Estimates, from a fitted model

Among its properties, Ru2Nb has an ML-estimated Poisson ratio of 0.35.
At 300 K, Ga2SrSm2O7 has an ML-estimated Poisson's ratio σ of 0.27.